Note: every value here is a machine-learned estimate of the named method's result; none was calculated or measured. Some random noise has been added.

We consider the copper (001)-on-corundum-structured alumina (0001) interface carrying nitrogen at 8.5 atoms per nm² (remark: this method failed a lab check: a work of adhesion's change between two substrates), for which the ML-estimated r2SCAN+rVV10 film-substrate work of separation (including relaxation, with the impurity remaining on the surface where it is more stable) is about 0.8 J m⁻².
Entry for the silver (111)/osmium dioxide (101) interface with a sheet density of 6.1e14 carbon atoms per cm² (remark: not checked against measurements): ML-estimated r2SCAN meta-GGA relaxed separation work (lower of the values for leaving the impurity on the film or on the substrate) = 0.43 J m⁻².
ML-estimated r2SCAN meta-GGA | the interface between ruthenium (0001) and lanthanum aluminate (101̄4) containing 7.4e14 carbon atoms per square centimetre (remark: not checked against measurements) | separation energy per unit area (after relaxation, impurity kept on the side that minimizes the energy) | about 1.14 J m⁻²
The ML-estimated r2SCAN+rVV10 functional places the relaxed separation work (lower of the values for leaving the impurity on the film or on the substrate) for the tin (100)/tantalum carbide (001) stack with nitrogen impurities at 3.7e14 cm⁻² between the layers (remark: this method has passed no lab check, and failed one on pairs that react) at 1.39 J m⁻².
The ML-estimated r2SCAN meta-GGA functional places the relaxed film-substrate work of separation for the rhodium (111)/α-cristobalite-structured silica (111) boundary decorated with chlorine at a coverage of 0.59 ML (remark: not checked against measurements) at about 0.09 J m⁻².
Based on ML-estimated r2SCAN meta-GGA, the impurity-modified work of separation for nickel (001) on calcium fluoride (111) with 10.1 atoms/nm² of carbon between them (remark: not checked against measurements) is estimated at 0.2 J m⁻².
For reference, the ML-estimated r2SCAN meta-GGA relaxed work of separation (cost per unit area of detaching the film, with the impurity on the more favourable face) for the tin (100)/zirconium nitride (110) interface with hydrogen at 10.1 atoms per nm² (remark: not checked against measurements) is 0.6 J m⁻².
The table lists the ML-estimated r2SCAN meta-GGA work of separation (relaxed separated slabs minus the joined interface, per unit area, with the impurity on its preferred side) for gallium (010) deposited over 6.2e14 oxygen atoms per square centimetre on tungsten disilicide (101) (remark: not checked against measurements) as about 1.2 J m⁻².
For the relaxed work of separation of Ti-terminated Ti₂SC (0001) coated with copper (111), with 12.9 atoms/nm² of chlorine at the boundary (remark: not checked against measurements), ML-estimated r2SCAN meta-GGA yields 0.5 J m⁻².
For the relaxed interfacial work of separation of cobalt aluminide (110) deposited over carbon at 13.0 atoms per nm² on rutile-structured titanium dioxide (101) (remark: not checked against measurements), ML-estimated r2SCAN meta-GGA yields 0.08 J m⁻².
Density functional theory with ML-estimated r2SCAN+rVV10 puts the relaxed separation energy per unit area for nickel germanide (011) coated with copper (111), with carbon at a dose of 5.6e14 cm^-2 at the boundary (remark: this method has passed no lab check, and failed one on pairs that react) at 2.4 J m⁻².
At the ML-estimated r2SCAN meta-GGA level, the relaxed separation work for tin (100) in contact with Ta-terminated tantalum diboride (0001) across an interface containing hydrogen at 0.20 monolayer coverage (remark: not checked against measurements) is 2.4 J m⁻².
When thallium (0001) on dimolybdenum carbide (110) with 13.4 boron atoms per square nanometre where the two meet (remark: not checked against measurements) is treated with ML-estimated r2SCAN meta-GGA, the work of separation (relaxed, with the impurity staying on whichever surface gives the lower energy) is 0.7 J m⁻².
The ML-estimated r2SCAN+rVV10 functional places the relaxed work of separation for Al₃Sc (111) on VSi-terminated trivanadium silicide (001) with 7.6 chlorine atoms per square nanometre between them (remark: this method has passed no lab check, and failed one on pairs that react) at 0.69 J m⁻².
